# Surrogate-model predictions for possibly hypothetical materials (not simulated directly)

Formula & Method & Remark & E [GPa] \\
\hline
a-Te$_{0.69}$Zr$_{0.31}$O$_{2}$ & ML-r2SCAN+rVV10 & a learned potential made the glass & 54 \\
a-As$_{51}$S$_{14}$Si$_{35}$ & ML-r2SCAN+rVV10 & a learned potential made the glass & 43.4 \\
a-Ta$_{0.43}$Al$_{0.37}$Zr$_{0.2}$O$_{2.03}$ & ML-r2SCAN+rVV10 & a learned potential made the glass & 116 \\
a-Si$_{0.52}$P$_{0.48}$O$_{2.24}$ & ML-r2SCAN+rVV10 & a learned potential made the glass & 58 \\
amorphous Al37La33Co30 oxide & ML-r2SCAN+rVV10 & a learned potential made the glass & 92 \\
a-Ge$_{5}$Sb$_{17}$Te$_{78}$ & ML-r2SCAN+rVV10 & a learned potential made the glass & 20.5 \\
amorphous Zr77Al23 oxide & ML-r2SCAN+rVV10 & a learned potential made the glass & 143 \\
a-Fe$_{80}$P$_{13}$Se$_{7}$ & ML-r2SCAN & a learned potential made the glass; the modulus is about 15% above a fully relaxed glass's & 128 \\
amorphous Y57Sc30Zr7La6 oxide & ML-r2SCAN+rVV10 & a learned potential made the glass & 118 \\
a-S$_{2}$Sb$_{36}$Se$_{53}$Te$_{9}$ & ML-r2SCAN+rVV10 & a learned potential made the glass & 19.6 \\
amorphous Ge72N18Pd10 & ML-r2SCAN & a learned potential made the glass; the modulus is about 15% above a fully relaxed glass's & 78 \\
a-Zr$_{0.57}$Bi$_{0.26}$Nb$_{0.17}$O$_{1.955}$ & ML-r2SCAN+rVV10 & a learned potential made the glass & 98 \\
a-Ge$_{17}$Sb$_{29}$Te$_{54}$ & ML-r2SCAN+rVV10 & a learned potential made the glass & 22.7 \\
a-B$_{0.59}$H$_{0.35}$N$_{0.06}$ (1.470 g/cc) & ML-r2SCAN+rVV10 & a learned potential made the glass & 74 \\
amorphous Si54In46 oxide & ML-r2SCAN+rVV10 & a learned potential made the glass & 81 \\
a-Ta$_{0.47}$Si$_{0.41}$Zr$_{0.12}$O$_{2.235}$ & ML-r2SCAN+rVV10 & a learned potential made the glass & 77 \\
amorphous Fe46Zr34Mo20 & ML-r2SCAN & a learned potential made the glass; the modulus is about 15% above a fully relaxed glass's & 100 \\
a-Ge$_{12}$S$_{21}$Sb$_{25}$Te$_{42}$ & ML-r2SCAN+rVV10 & a learned potential made the glass & 20.2 \\
a-Ge$_{36}$Sb$_{30}$Se$_{5}$Te$_{29}$ & ML-r2SCAN+rVV10 & a learned potential made the glass & 32.2 \\
a-Sn$_{0.42}$In$_{0.39}$Si$_{0.13}$Al$_{0.06}$O$_{1.775}$ & ML-r2SCAN+rVV10 & a learned potential made the glass & 111 \\
a-Ge$_{8}$Se$_{73}$Te$_{19}$ & ML-r2SCAN+rVV10 & a learned potential made the glass & 14.1 \\
a-Sb$_{24}$Se$_{68}$Si$_{8}$ & ML-r2SCAN+rVV10 & a learned potential made the glass & 16.8 \\
a-Al$_{0.53}$B$_{0.25}$Si$_{0.22}$O$_{x}$N$_{y}$ (N/(N+O) = 0.5) & ML-r2SCAN+rVV10 & a learned potential made the glass & 166 \\
a-Si$_{0.2}$B$_{0.22}$N$_{0.58}$ (2.027 g/cc) & ML-r2SCAN+rVV10 & a learned potential made the glass & 129 \\
amorphous Al34Hf34Y32 oxynitride with 42% N & ML-r2SCAN+rVV10 & a learned potential made the glass & 139 \\
a-Al$_{8}$P$_{69}$W$_{23}$ & ML-r2SCAN & a learned potential made the glass; the modulus is about 15% above a fully relaxed glass's & 114 \\
a-Zr$_{0.74}$Ti$_{0.26}$O$_{2}$ & ML-r2SCAN+rVV10 & a learned potential made the glass & 137 \\
a-Al$_{19}$S$_{29}$Se$_{52}$ & ML-r2SCAN+rVV10 & a learned potential made the glass & 17.7 \\
a-Al$_{0.82}$Y$_{0.1}$Zr$_{0.08}$O$_{1.54}$ & ML-r2SCAN+rVV10 & a learned potential made the glass & 148 \\
a-H$_{9}$La$_{54}$Ti$_{37}$ (2.346 g/cc) & ML-r2SCAN+rVV10 & a learned potential made the glass & 44.9 \\
a-Hf$_{0.46}$Si$_{0.27}$Zr$_{0.18}$Nb$_{0.09}$O$_{2.045}$ & ML-r2SCAN+rVV10 & a learned potential made the glass & 109 \\
amorphous Ba85Ti8Si7 oxide & ML-r2SCAN+rVV10 & a learned potential made the glass & 40.7 \\